Crystal & Symmetry & Method & Hole density of states mass [m_e] \\
\hline
Mg4O(AsO4)2 & C2 & ML-r²SCAN & 9.8 \\
YYbO2F2 & P-4m2 & ML-r²SCAN & 7.1 \\
RbAs3Se5 & P21/c & ML-r²SCAN+rVV10 & 2.60 \\
cesium cobalt oxide (Cs3CoO) & Pm-3m & ML-r²SCAN+rVV10 & 10.2 \\
Ho2Zr(SO4)2(TeO3)2 & P-1 & ML-r²SCAN & 6.8 \\
NaSrAsO4 & P61 & ML-r²SCAN & 13.2 \\
radium europium hydride (RaEuH4) & C2/c & ML-r²SCAN+rVV10 & 12.0 \\
CuH10V4O16 & P-1 & ML-r²SCAN+rVV10 & 10.4 \\
ZnCsBrCl2 & P21/m & ML-r²SCAN+rVV10 & 5.7 \\
magnesium iron niobium oxide (Mg2FeNb3O11) & P-1 & ML-r²SCAN+U & 9.0 \\
Bi5O2NS4 & C2/m & ML-r²SCAN & 1.85 \\
Zr3O3N2 & Cmcm & ML-r²SCAN & 2.89 \\
C14H12ClCuF2Se4 & C2/c & ML-r²SCAN+rVV10 & 10.0 \\
C14H14F2Na2O5 & P-1 & ML-r²SCAN+rVV10 & 12.2 \\
Bi3Al5O12 & Ia-3d & ML-r²SCAN & 3.11 \\
gallium scandium iodide (GaScI2) & P4/mmm & ML-r²SCAN+rVV10 & 0.86 \\